Within ML-DFT-r2SCAN, the (010) surface of Ba3Si4Pb2S13O4 in Cmcm (from the bulk band edges) is found to have an ionization energy of 5.4 eV.